Neural-network predictions for possibly hypothetical materials (not first-principles results).

According to ML-HSE06 on a learned potential's paths, Cu migration by the vacancy mechanism in Dy2CuLi4O12 (space group P-1) (charge: 2, path: the easiest) has a migration barrier of 1.78 eV.